Task: estimate the ML-r2SCAN+rVV10 result for amorphous Hf72Sn18Sb10 oxide (remark: a learned potential made the glass).
Answer: Young's modulus 138 GPa

Q: What does ML-r2SCAN+rVV10 give for melt-quenched amorphous Ga0.85Y0.15O1.5 (remark: a learned potential made the glass)?
A: The Young's modulus is 114 GPa.

Q: What does ML-r2SCAN+rVV10 give for melt-quenched amorphous Ga14Sb30Se56 (remark: a learned potential made the glass)?
A: The Young's modulus is 23.9 GPa.

Q: What does ML-r2SCAN+rVV10 give for melt-quenched amorphous Y2O3-SiO2-ZrO2 (32.6 mol% SiO2 and 19.3 mol% ZrO2, balance Y2O3) (remark: a learned potential made the glass)?
A: The Young's modulus is 110 GPa.

Q: What does ML-r2SCAN+rVV10 give for melt-quenched amorphous Zr0.83Al0.11P0.06O1.975 (remark: a learned potential made the glass)?
A: The Young's modulus is 133 GPa.

Task: estimate the ML-r2SCAN result for melt-quenched amorphous Mo33N8Ni56Ta3 (remark: a learned potential made the glass; the modulus is about 15% above a fully relaxed glass's).
Answer: Young's modulus 157 GPa

Task: estimate the ML-r2SCAN+rVV10 result for melt-quenched amorphous B0.4Al0.31Si0.29OxNy (N/(N+O) = 0.4) (remark: a learned potential made the glass).
Answer: Young's modulus 121 GPa

Q: What does ML-r2SCAN+rVV10 give for amorphous In12Sb9Si10Te69 (remark: a learned potential made the glass)?
A: The Young's modulus is 20.1 GPa.

Q: What does ML-r2SCAN+rVV10 give for melt-quenched amorphous Al2O3/WO3-doped ZnO (14.3 mol% Al2O3 and 5.7 mol% WO3) (remark: a learned potential made the glass)?
A: The Young's modulus is 96 GPa.

Task: estimate the ML-r2SCAN+rVV10 result for amorphous Se61Hf28Al11 oxide (remark: a learned potential made the glass).
Answer: Young's modulus 56 GPa

Task: estimate the ML-r2SCAN+rVV10 result for amorphous Si53Tl26P13Na8 oxide (remark: a learned potential made the glass).
Answer: Young's modulus 43.1 GPa

Task: estimate the ML-r2SCAN+rVV10 result for melt-quenched amorphous BiOxNy (N/(N+O) = 0.11) (remark: a learned potential made the glass).
Answer: Young's modulus 40.4 GPa

Q: What does ML-r2SCAN+rVV10 give for melt-quenched amorphous Ga17S41Si42 (remark: a learned potential made the glass)?
A: The Young's modulus is 56 GPa.

Q: What does ML-r2SCAN+rVV10 give for melt-quenched amorphous H56O6Si25Ti13 (2.318 g/cm3) (remark: a learned potential made the glass)?
A: The Young's modulus is 111 GPa.

Q: What does ML-r2SCAN+rVV10 give for amorphous Hf65Sr18Zr11Ti6 oxide (remark: a learned potential made the glass)?
A: The Young's modulus is 120 GPa.

Task: estimate the ML-r2SCAN+rVV10 result for melt-quenched amorphous La2O3-Al2O3-HfO2 (35.2 mol% La2O3 and 24.8 mol% Al2O3, balance HfO2) (remark: a learned potential made the glass).
Answer: Young's modulus 103 GPa

Task: estimate the ML-r2SCAN+rVV10 result for amorphous Sb4Sc64S32 (remark: a learned potential made the glass).
Answer: Young's modulus 82 GPa

Task: estimate the ML-r2SCAN+rVV10 result for melt-quenched amorphous Sc2O3/HfO2-doped ZrO2 (10.5 mol% Sc2O3 and 8.8 mol% HfO2) (remark: a learned potential made the glass).
Answer: Young's modulus 142 GPa

Task: estimate the ML-r2SCAN+rVV10 result for melt-quenched amorphous As8Se79Te13 (remark: a learned potential made the glass).
Answer: Young's modulus 13.3 GPa

Task: estimate the ML-r2SCAN+rVV10 result for melt-quenched amorphous In37Si24Te39 (remark: a learned potential made the glass).
Answer: Young's modulus 34.4 GPa

Task: estimate the ML-r2SCAN+rVV10 result for amorphous Al76B13Y11 oxynitride with 61% N (remark: a learned potential made the glass).
Answer: Young's modulus 177 GPa

Q: What does ML-r2SCAN+rVV10 give for melt-quenched amorphous As33Sb67 (remark: a learned potential made the glass)?
A: The Young's modulus is 31.2 GPa.

Task: estimate the ML-r2SCAN+rVV10 result for melt-quenched amorphous Al0.87Lu0.13OxNy (N/(N+O) = 0.26) (remark: a learned potential made the glass).
Answer: Young's modulus 166 GPa

Task: estimate the ML-r2SCAN+rVV10 result for melt-quenched amorphous La17S20Se63 (remark: a learned potential made the glass).
Answer: Young's modulus 22.4 GPa